Estimates for ideal, clean interfaces

a film of orthorhombic Ni2Ge(100) on tetragonal NbAs(103) was studied in estimated r2SCAN+rVV10, where its W_sep equals 2.26 J/m². a film of tetragonal CoPt(001) on B2 VTc(110) was studied in estimated r2SCAN+rVV10, where its W_sep equals 5.04 J/m². a film of perovskite Ti3AlN(100) on pyrite-type PdAs2(110) was studied in estimated r2SCAN+rVV10, where its W_sep equals 2.72 J/m². a film of cubic Laves phase HfMo2(110) on orthorhombic LaFeO3(100) was studied in estimated r2SCAN+rVV10 (remark: this method failed a lab check: work of separation), where its W_sep equals 3.01 J/m². a film of cubic Laves phase YPt2(111) on antifluorite Be2C(111) was studied in estimated r2SCAN+rVV10 (remark: this method failed a lab check: work of separation), where its W_sep equals 1.97 J/m². a film of hexagonal NbN(10-11) on chalcopyrite CaGeN2(110) was studied in estimated r2SCAN+rVV10 (remark: this method failed a lab check: work of separation), where its W_sep equals 3.23 J/m². Within estimated r2SCAN+rVV10, a film of cubic YB6(110) on trigonal IrGe4(10-11) is found to have a W_sep of 1.73 J/m². a film of orthorhombic W2C(010) on cubic CsPbBr3(110) was studied in estimated r2SCAN+rVV10 (remark: this method failed a lab check: work of separation), where its W_sep equals 1.64 J/m². P6/mmm HfB2(11-20) on Fd-3m LaRh2(100) was studied in estimated r2SCAN+rVV10, where its W_sep equals 4 J/m². R-3 MgPSe3(0001) on P21/m PbTi3O7(001) was studied in estimated r2SCAN+rVV10, where its W_sep equals 0.4 J/m². Pmmn Cu3Sn(001) on I4/mmm Ba2SnO4(001) was studied in estimated r2SCAN+rVV10 (remark: this method failed a lab check: work of separation), where its W_sep equals 0.9 J/m². a film of rhombohedral PdCoO2(0001) on hexagonal CaAgAs(0001) was studied in estimated r2SCAN+rVV10 (remark: this method failed a lab check: work of separation), where its W_sep equals 2.69 J/m². P-3m1 Ni2In3(01-11) on Fm-3m CaTe(100) was studied in estimated r2SCAN+rVV10 (remark: this method failed a lab check: work of separation), where its W_sep equals 0.61 J/m². Within estimated r2SCAN+rVV10, a film of Ta(110) on NaTaO3(001) (remark: this method failed a lab check: a work of adhesion's change between two substrates) is found to have a W_sep of 2 J/m². Within estimated r2SCAN+rVV10, a film of tetragonal Zr2Ni(101) on β-Mo2N(100) is found to have a W_sep of 3.49 J/m². a film of tetragonal FePt(001) on orthorhombic ScGe(010) was studied in estimated r2SCAN+rVV10, where its W_sep equals 3.85 J/m². Within estimated r2SCAN+rVV10, a film of hexagonal Hf5Ge3(0001) on rhombohedral CdCl2(0001) (remark: this method failed a lab check: work of separation) is found to have a W_sep of 0.93 J/m². C2/m CoGe(110) on Pm-3m CoAl(110) was studied in estimated r2SCAN+rVV10, where its W_sep equals 3.75 J/m². a film of face-centered cubic Ag(100) on orthorhombic LaAsTe(100) was studied in estimated r2SCAN+rVV10 (remark: this method failed a lab check: work of separation), where its W_sep equals 0.81 J/m². a film of Ni(001) on Ca-terminated CaTiO3(010) was studied in estimated r2SCAN+rVV10 (remark: this method failed a lab check: a work of adhesion's change between two substrates), where its W_sep equals 1.39 J/m². Within estimated r2SCAN+rVV10, a film of hexagonal Pt2Ge(10-10) on cubic ScPdSb(110) (remark: this method failed a lab check: work of separation) is found to have a W_sep of 2.63 J/m². Within estimated r2SCAN+rVV10, a film of orthorhombic Cu2GeTe3(010) on body-centered tetragonal In(110) is found to have a W_sep of 0.67 J/m². Within estimated r2SCAN+rVV10, a film of cubic ScS(100) on orthorhombic La3TaO7(001) (remark: this method failed a lab check: work of separation) is found to have a W_sep of 1.55 J/m². Within estimated r2SCAN+rVV10, a film of hexagonal Ho(0001) on C15 MgCu2(111) is found to have a W_sep of 3.16 J/m².